ML-r2SCAN+rVV10 gives Pd$_4$Sr$_3$Sb$_4$ [Pnma] a lowest volume plasmon energy E$_p$ of 12.8 eV.
ML-r²SCAN predicts that Ir$_3$TaTi$_2$ [Pmma] has a lowest volume plasmon energy E$_p$ of 13.6 eV.